Calculated results with some random noise added

With approximate HSE06, we obtain for a vacant Si site beside an As atom occupying a Si site in α-quartz SiO2 (remark: As_Si–v_Si(-1) has rearranged away from the named sites; the host may rearrange around As_Si–v_Si(-1)) a binding energy (positive if they attract) (Fermi level at mid-gap) of 2.86 eV. Calculations on C at a site normally held by N immediately neighbouring S occupying one N site in wurtzite GaN in P63mc with approximate HSE06 yield an association energy for C_N(0) + S_N(+1) → C_N–S_N(+1) of 0.38 eV. With approximate HSE06, we obtain for substitutional Sr on the Hf site adjacent to a single Nb atom replacing Hf in monoclinic HfO2 in P21/c a fixed-charge binding energy (q = -2) of 0.34 eV. With approximate HSE06, we obtain for C on N's site next to a vacancy of B in zinc-blende BN (remark: C_N–v_B(+1) can rearrange into a lower defect; C_N–v_B can rearrange into a lower defect) an energy released by the reaction C_N(+1) + v_B(0) → C_N–v_B(+1) of 1.98 eV. Calculations on Sr at a site normally held by Zr and Ti substituting for Zr on neighbouring sites in m-ZrO2 with approximate HSE06 (remark: the host may rearrange around Sr_Zr–Ti_Zr(0); the host may rearrange around Sr_Zr(0)) yield a binding energy of the complex formed via Sr_Zr(0) + Ti_Zr(0) → Sr_Zr–Ti_Zr(0) of 0.99 eV. Calculations on a Ti_Al substitution beside Ge in place of one Al atom in corundum (Al2O3) with approximate HSE06 (remark: some electrons of Ge_Al–Ti_Al(-3) may be the host's own) yield a binding energy of the pair in charge state -3 of -0.47 eV. Calculations on Mg on Si's site next to a vacancy of Si in 4H-SiC in P63mc with approximate HSE06 (remark: Mg_Si–v_Si(-4) may not be converged; Mg_Si–v_Si can rearrange into a lower defect; v_Si(-4) may not be converged; v_Si can rearrange into a lower defect) yield a binding energy for E_F pinned at the conduction band's bottom of -2.16 eV. Calculations on substitutional C on the O site and substitutional N on the O site side by side in β-Ga2O3 in C2/m with approximate HSE06 yield a Fermi-level-dependent binding energy at mid-gap of 2.81 eV. With approximate HSE06, we obtain for the Y_La-V_O complex in hexagonal La2O3 a binding energy (positive if they attract) (Y_La(0) + v_O(+2) → Y_La–v_O(+2)) of 0.34 eV. Calculations on Si in place of one In atom next to the In vacancy in cubic InP in F-43m with approximate HSE06 (remark: Si_In–v_In(+1) can rearrange into a lower defect; the host may rearrange around Si_In–v_In(+1); Si_In–v_In can rearrange into a lower defect; v_In(0) can rearrange into a lower defect; the host may rearrange around v_In(0); v_In can rearrange into a lower defect) yield a binding energy with the Fermi level at the valence band's top of 0.19 eV. With approximate HSE06, we obtain for a complex of As replacing a Ge atom and a V_O vacancy in rutile GeO2 an equilibrium binding energy at the valence band's top of -0.56 eV. With approximate HSE06, we obtain for the first-neighbour pair formed by O occupying one N site and the H interstitial in wurtzite AlN in P63mc a binding energy (positive if they attract) (O_N(+1) + H_i(+1) → O_N–H_i(+2)) of -0.51 eV. Calculations on Li at a Zn site paired with a F atom at an interstitial site in InGaZnO4 in P2/m (an ordered alloy) with approximate HSE06 (remark: Li_Zn–F_i(0) can rearrange into a lower defect; Li_Zn–F_i can rearrange into a lower defect; F_i can rearrange into a lower defect) yield a neutral binding energy of 0.35 eV. Calculations on the nearest-neighbour configuration of C occupying one S site and Cl on the S sublattice in bulk 2H-MoS2 with approximate HSE06 yield a charge-conserving binding energy for C_S(-1) + Cl_S(0) → C_S–Cl_S(-1) of 1.09 eV. With approximate HSE06, we obtain for substitutional F on the O site and one F atom in place of a host O atom side by side in cubic Y2O3 in Ia-3 a binding energy with pair and constituents neutral of 0.37 eV. Calculations on a single H interstitial next to Sb occupying one Si site in silicon with approximate HSE06 yield a binding energy at E_F = the valence band's top of -0.46 eV.